Estimates from a network trained on simulations for materials that may not exist (not first-principles results)

1. YGeSbO5 (Pbca, no. 61): ML-r2SCAN mean electron mass 0.73 electron masses